# Machine-learning estimates for real and hypothetical materials (not simulated directly)

ML-r2SCAN gives NiMoS2F12 (P-1) a mean electron mass of 26.4 electron masses.